Estimated by a model fitted to DFT

compound; method; remark; work of separation [J/m²]
PtS(101) [P42/mmc]/Lu2Ti2O7(110) [Fd-3m] interface; estimated r2SCAN+rVV10; -; 0.65
Zr(0001) on a CaZrO3(001) substrate; estimated r2SCAN+rVV10; this method failed a lab check: a work of adhesion's change between two substrates; 2.19
Nb(110) on a Sr2TiO4(001) substrate; estimated r2SCAN+rVV10; this method failed a lab check: a work of adhesion's change between two substrates; 1.38
Sr3SiO5(101) [P4/ncc]/Bi2Se3(0001) [R-3m] interface; estimated r2SCAN+rVV10; -; 0.58
ScAs(100) [Fm-3m]/RhTe(10-11) [P63/mmc] interface; estimated r2SCAN+rVV10; -; 1.57
HfW2(110) [Fd-3m]/YIr2(110) [Fd-3m] interface; estimated r2SCAN+rVV10; -; 6.26
Pd(110) [Fm-3m]/Sb2Se3(100) [Pnma] interface; estimated r2SCAN+rVV10; this method failed a lab check: work of separation; 2.12
Co2FeSi(100) [Fm-3m]/FePt(101) [P4/mmm] interface; estimated r2SCAN+rVV10; -; 4.55
Im-3m W(111) on R-3 CaPtF6(01-12); estimated r2SCAN+rVV10; this method failed a lab check: work of separation; 3
SrPd5(10-10) [P6/mmm]/Pt2Si(101) [I4/mmm] interface; estimated r2SCAN+rVV10; -; 3.09
YZn(100) [Pm-3m]/ScNi2(100) [Fd-3m] interface; estimated r2SCAN+rVV10; -; 3.84
Au(100) [Fm-3m]/CoAl2O4(100) [Fd-3m] interface; estimated r2SCAN+rVV10; this method failed a lab check: work of separation; 1.11
F-43m SiC(111)A on P63/mmc Zr2N2S(0001); estimated r2SCAN+rVV10; -; 4.1
Cu2ZnGeSe4(103) [I-42m]/CsCl(110) [Pm-3m] interface; estimated r2SCAN+rVV10; -; 0.33
LaBi(100) [Fm-3m]/Cu(111) [Fm-3m] interface; estimated r2SCAN+rVV10; -; 1.68
LiTl(110) [Pm-3m]/TiAl(101) [P4/mmm] interface; estimated r2SCAN+rVV10; -; 1.88
FeRh(110) [Pm-3m]/MoO2(10-1) [P21/c] interface; estimated r2SCAN+rVV10; -; 2.01
Fd-3m YRh2(110) on I4/mmm Pa(110); estimated r2SCAN+rVV10; -; 4.84
CaPtF6(11-20) [R-3]/Si3N4(10-10) [P63/m] interface; estimated r2SCAN+rVV10; -; 2.19
NiSb2(101) [Pnnm]/CoSi(100) [P213] interface; estimated r2SCAN+rVV10; -; 1.96
Ni3P(110) [I-4]/RuAs2(101) [Pnnm] interface; estimated r2SCAN+rVV10; this method failed a lab check: work of separation; 2.34
Ce(111) on ZnWO4(010) (wolframite structure); estimated r2SCAN+rVV10; this method failed a lab check: a work of adhesion's change between two substrates; 2.04
Pt(111) on a SnO(001) substrate; estimated r2SCAN+rVV10; this method failed a lab check: a work of adhesion's change between two substrates; 2.3
F-43m CdTe(110) on P-43m Cu3VS4(110); estimated r2SCAN+rVV10; -; 0.52